Estimated by a model fitted to DFT

- hexagonal LiPd(0001)/rhombohedral SbI3(0001): ML-r2SCAN+rVV10 (remark: this method failed a lab check: work of separation) W_sep 1.62 J/m²
- trigonal SiTe2(10-10)/cubic Cu(111): ML-r2SCAN+rVV10 W_sep 1.28 J/m²
- R-3m Bi(01-15) on R3m InSe(0001): ML-r2SCAN+rVV10 (remark: this method failed a lab check: work of separation) W_sep 0.22 J/m²
- P63/mcm Hf5Si3(0001) on P63mc ZnS(0001)A [4H polytype]: ML-r2SCAN+rVV10 (remark: this method failed a lab check: work of separation) W_sep 2.6 J/m²